triclinic La$_{3}$VO$_{7}$ [No. 2] was studied in ML-r2SCAN shifted to the HSE06 gap, where its optical anisotropy Δn (589 nm) equals 0.06.
Within ML-r2SCAN+rVV10 shifted to the HSE06 gap, monoclinic C$_{8}$H$_{16}$CaO$_{9}$P$_{2}$ [No. 15] is found to have an α$_{dir}$(589 nm) of 0 per μm.